Rough figures, taken from calculations and perturbed at random.

The migration barrier in all three dimensions obtained with approximate r²SCAN for V_Si-mediated Sb_Si diffusion in diamond-cubic silicon (charge state +1) is about 1.16 eV.
The binding energy (isolated defects minus complex) for neutral pair from neutral constituents that approximate HSE06 assigns to the H–vacancy complex (Hᵢ–V_Sn) in cassiterite (tin dioxide) (remark: the host may rearrange around v_Sn–H_i(0); v_Sn–H_i can rearrange into a lower defect; v_Sn(0) can rearrange into a lower defect; the host may rearrange around v_Sn(0); v_Sn can rearrange into a lower defect) is 3.09 eV.
The approximate r²SCAN functional places the partition energy E_part (in In₀.₅Al₀.₅As − in InP) for the copper interstitial at the interface between In₀.₅Al₀.₅As and the InP(001) substrate (at a coverage of 1.43 × 10¹⁴ atoms cm⁻²) at -0.1 eV.
Applied to ScAs on InP(001) (remark: this method failed a lab check: a barrier's change between two contacts on one III–V crystal; this method failed a lab check: a barrier's change between two nitrides or other such compounds on Si or Ge), approximate r2SCAN with HSE06 band edges gives the φBp as about 0.87 eV.
Method: approximate HSE06; property: segregation energy from bulk Si₀.₇₅Ge₀.₂₅; structure: Br_i at the Si₀.₇₅Ge₀.₂₅/Si(001) heterointerface (at a coverage of 1.69 × 10¹⁴ atoms cm⁻²) (remark: the alloy is an ordered stand-in); value: about 0.04 eV.
Checked the approximate HSE06 binding energy (isolated defects minus complex) for Fermi energy at the valence band edge for the Be–Be complex (BeGa–BeGa) in CuAu-I ordered InGaAs₂ (atomically ordered alloy) (remark: Be_Ga–Be_Ga(-2) can rearrange into a lower defect) and got -0.3 eV.
For a solid solution of tin in titanium at a temperature of 600 K, the most negative segregation energy expected from approximate r²SCAN is about -0.5 eV.
The entry for a MoP (10-11)/MgCu₂ (111) junction records the approximate r2SCAN+rVV10 work of separation as about 2.99 J/m².
Within the approximate HSE06 approximation, the migration barrier in all three dimensions for migration of the N interstitial in zinc-blende ZnS (charge state +1, unpaired electrons: 2) (remark: If the spin changes on the way, to 0 unpaired electrons, the barrier in r2SCAN could be as low as 1.32 eV; If the spin changes on the way, to 0 unpaired electrons, the barrier in HSE06 could be as low as 1.35 eV; In r2SCAN, in the smaller cell, this record's own spin lies at only 1.59 eV at the highest saddle of the path with 0 unpaired electrons) takes the value 1.66 eV.
Approximate HSE06 | the In–F complex (InGa–FN) in hexagonal gallium nitride | metastable (+/2+) level relative to the valence band maximum | about 2.35 eV
Result for Sb for Ge in plane 4 (site 3, with 1 Ge and 3 Si as neighbours) at a contact of amorphous Ti0.50(Si,Ge)0.50 on Si0.5Ge0.5, sample 6, approximate r2SCAN (VASP, relaxed) level, electron Schottky barrier shift ΔφBn: about -0.66 eV.
Property: E_rel (lowest found at r = 4.54 Å, q = -2, zero at the nearest pair); system: the Zr–Ca complex (ZrHf–CaHf) in monoclinic hafnium oxide (P2₁/c); approximate r²SCAN value: about 0.00 eV.
Density functional theory with approximate HSE06 puts the dopant energy difference (Si₀.₇₅Ge₀.₂₅ interior minus Si interior) for Te in place of Ge or Si at the interface of Si0.75Ge0.25 on Si(001) (1.69×10¹⁴ per cm²) (remark: the alloy is an ordered stand-in) at 0.0 eV.
Result for the Sb–As complex (SbGe–AsGe) in argutite (germanium dioxide), approximate HSE06 level, binding energy (isolated defects minus complex) for Fermi energy at the conduction band edge: 0.26 eV.
